Estimates for ideal, clean interfaces

compound; functional; work of separation [J/m²]
Sn(110) (I41/amd) deposited on La2BiO2(103) (I4/mmm); surrogate r2SCAN+rVV10; 0.87
Pm-3m YbIn(111) on Pm-3m YAg(110); surrogate r2SCAN+rVV10; 2.06